| Compound | Symmetry | Method | Result |
|---|---|---|---|
| Sr2MnScO5 | P3 | ML-r²SCAN+U | normalized volume derivative of the magnetic moment, (V/M)(dM/dV) 0.2 |
| monoclinic Li$_3$O$_4$Os | P2/c | ML-r2SCAN meta-GGA | cohesive energy 4.8 eV per atom |
| ZnSiP2 | Pnma | ML-r²SCAN+rVV10 | predicted volume deformation potential of the minimum direct band gap 1.7 eV |
| cubic Be$_{13}$Np | Fm$\bar{3}$c | ML-r2SCAN meta-GGA | Fermi-level density of states 0.19 per eV per atom |